Output of a DFT surrogate (not calculations).

We ran ML-DFT (r2SCAN) on a Ta3Pt gate electrode on a-ZrO2 (remark: a learned potential made the glass; this method failed a lab check) and found that its WF_eff is 3.97 eV.
We ran ML-r2SCAN with HSE06 band edges on chlorine on the oxygen site in zinc(II) carbonate (R-3c, no. 167) (Δμ at the growth limit of lowest defect ΔH_f) (remark: further charges may be stable) and found that its E_form (E_F at midgap) is 3.29 eV.
When Ga8Ni3TiY2 (101) (I4/mmm, no. 139) is calculated with ML-DFT (r2SCAN), the γ_surf is 1.39 J m⁻².
When K4CuAgAs2 (C2/m) (temperature: 300) is calculated with ML-r2SCAN+rVV10, the isotope-pure κ_ph at T = 300 K, averaged over directions (BTE, r2SCAN) is 1.25 W/(m·K).
We ran ML-r2SCAN+rVV10 with HSE06 band edges on the Ag(111)–spinel-type MgGa2O4(001) interface and found that its E_c − E_F at the interface is 1.55 eV.
When Cu2HgRuSe4 (Pmn2_1, no. 31) is calculated with ML-r2SCAN+rVV10, the estimated band gap is 0.00 eV.
When non-crystalline Sb52As28Ge13Te7 is calculated with ML-hybrid DFT (HSE06) (remark: a learned potential made the glass), the estimated band gap E_g excluding band-tail states is 1.26 eV.
When In7LiTe8Zn (11-20) (R3m, no. 160) is calculated with ML-r2SCAN+rVV10, the IP is 5.15 eV.